Machine-learning estimates, not calculations

When I-42m V3S(110) on P4/mcc TaTe4(100) is calculated with surrogate r2SCAN+rVV10, the work of separation is 1.28 J/m².

We ran surrogate r2SCAN+rVV10 on α-Ga(001) on tetragonal Y<sub>2</sub>BiO<sub>2</sub>(001) and found that its work of separation is 2.35 J/m².